Values estimated by a neural network for known or invented materials

[ML-r2SCAN meta-GGA] Ti alloyed with Se (T = 500 K): free energy change per solute atom on segregation from the bulk to grain boundaries = -0.60 eV
[ML-r2SCAN meta-GGA] Ni alloyed with Mn (T = 900 K): free energy change per solute atom on segregation from the bulk to grain boundaries = -0.21 eV